Co2Ni5Re2Rh5V (space group C2/m) was studied in ML-r2SCAN meta-GGA, where its intraband plasma frequency equals 3.08 eV. Co9Ta2Y (space group R-3m) was studied in ML-r2SCAN meta-GGA, where its intraband plasma frequency equals 2.60 eV.